A fitted model's guesses for known or invented materials (not calculations).

crystal, space group, system, functional, remark, result
a-Zr31.4Li3.9O64.7, -, -, ML-DFT (r2SCAN), a learned potential made the glass, static dielectric constant 23
K1 O15 P5 Pb2, Pc, -, ML-DFT (r2SCAN), -, static permittivity 12
a-Nb20.7Ti7.1Sr3.1O69.1, -, -, ML-r2SCAN+rVV10, a learned potential made the glass, density 4.3 g/cm³
VScB4, Pbam, (010) surface, ML-DFT (r2SCAN), -, work function 4.6 eV
"Pm-3n Nb3Pt(111) on P63/mmc Li3P(10-10), fit 2", -, -, ML-r2SCAN+rVV10, this method failed a lab check, work of separation 2.1 J/m²
Ca1 O4 Ru1 (111) surface, Pbcn, -, ML-DFT (r2SCAN), -, ionization energy 5.9 eV
Ca3In3Ga8Sn2Pd2, Pbcm, (210) surface, ML-DFT (r2SCAN), -, surface energy 0.7 J/m2
WNiPd4Ga2, P4/mmm, -, ML-DFT (PBEsol), -, bulk modulus 211 GPa
Cu1 Ga1 Se3 Zn1, Cm, T/K = 300, ML-DFT (r2SCAN), -, isotopically pure lattice thermal conductivity 9 W/(m K)
ordered ZnTe0.6Se0.4, C2, -, ML-r2SCAN+rVV10, -, bulk modulus 57 GPa
Mn1 Nb3 (100) surface, Pm-3n, -, ML-DFT (r2SCAN), -, surface energy 2.3 J/m2
interface between ZrBe and Al2O3, -, -, ML-DFT (r2SCAN), a learned potential made the glass, unrelaxed work of separation 3.4 J/m²
NbAl3, Pnma, (011) surface, an ML model of the study of adsorption in HSE06+D4 (starting from r2SCAN's structures), -, adsorption energy of H by HSE06+D4 -0.7 eV
Na5LiB6O12, C2, at 300 K, ML-DFT (r2SCAN), -, isotopically pure lattice thermal conductivity 1.1 W/(m K)
amorphous Ge41S45In14, -, -, ML-r2SCAN+rVV10, a learned potential made the glass, Young's modulus 42 GPa
β-Al0.75In0.5Ga0.75O3/β-Al0.75In0.25GaO3 on β-Al0.75In0.5Ga0.75O3(001), -, -, an ML model of a dielectric-dependent hybrid+SOC, this method failed a lab check, hole barrier from the first layer into the second 0.1 eV
Al1 Cr1 Ga2 Se6, C2/c, -, ML-r2SCANh, -, energy of formation -0.8 eV/atom
Cu6 Ho1 Pd6, Immm, -, ML-OFR2, -, energy of formation -0.3 eV/atom
a-La24.2Hf4.4Si4Nb4O63.3, -, -, ML-r2SCAN+rVV10, a learned potential made the glass, Young's modulus 85 GPa
Ba2 Ga1 O6 W1 (001) surface, P2_1/c, from the bulk band edges, ML-hybrid DFT (HSE06), -, ionization energy 2.6 eV
Hf3 In1 N3 O3, R-3, -, ML-DFT (r2SCAN), -, shear modulus 86 GPa
trigonal SiO2(10-10)/TiO2(101) (P4_2/mnm) heterojunction, -, -, ML-r2SCAN+rVV10 with HSE06 band edges, -, valence offset (film less substrate) -1.6 eV
silver, Fm-3m, isolated Au solute atom, ML-DFT (r2SCAN), -, heat of solution from its element -0.1 eV
TaRuSe4 bilayer, -, -, ML-r2SCAN+rVV10, this method failed a lab check, work of separation 0.36 J/m²
V2H/c-BN(110) stack, -, -, ML-r2SCAN with HSE06 band edges, this method failed a lab check, electron barrier 3.2 eV
a-Ge24.9Al10.2O65, -, -, an ML model of a learned potential, -, density 3.2 g/cm³
GeS(100)/KSrCl3(110) (Pm-3m) heterojunction, -, -, ML-r2SCAN+rVV10 with HSE06 band edges, -, valence offset (film less substrate) 2.6 eV
B2 Br32 Cs10 Mg3 Na10 (0001) surface, P-3m1, -, ML-r2SCAN+rVV10, -, ionization energy 6.0 eV
As4 K4 Mg3 Zn1, P-42m, point defect Al(Zn), ML-r2SCAN+rVV10 with HSE06 band edges, further charges may be stable, transition level above valence band (+1/0) 1.7 eV
Cu1 Nb3 O8 (20-1) surface, P2_1/m, -, ML-DFT (r2SCAN), -, ionization energy 6.1 eV
Ni(111)/pseudobrookite-structured Ta3N5(011), -, -, ML-r2SCAN+rVV10 with HSE06 band edges, -, electron barrier 0.3 eV
junction between In0.5625Ga0.4375As0.875P0.125 and In0.5625Ga0.4375As0.8125Sb0.1875 grown on InAs(110), -, -, ML-HSE06+SOC, this method failed a lab check, electron barrier from the first layer into the second 0.1 eV